Formula	Symmetry	Functional	Phonon-limited resistivity at 300 K [μΩ cm]
RbScHf3N5	R3m	ML-GGA-PBEsol	34.1